# Surrogate-model predictions for real and hypothetical materials (not simulated directly)

Calculations on a (01-1) slab of triclinic V5CrMg24O30 (space group P1) with an ML model of the study of adsorption in HSE06 (starting from r2SCAN's structures) yield a HSE06 ΔE_ads(H) of -0.37 eV. Calculations on a (20-21) slab of hexagonal Zn6Cu4La (space group P-6m2) with ML-RPBE yield a ΔE_N (RPBE) of -0.49 eV. Calculations on a (100) slab of cubic GeC (space group F-43m) with an ML model of the study of adsorption in HSE06 (starting from r2SCAN's structures) yield a HSE06 ΔE_ads(S) of -1.77 eV. Calculations on the (112) surface of ScTi3Sb2 (space group I4mm) with an ML model of the study of adsorption in HSE06 (starting from r2SCAN's structures) yield a HSE06 ΔE_ads(H) of -1.40 eV.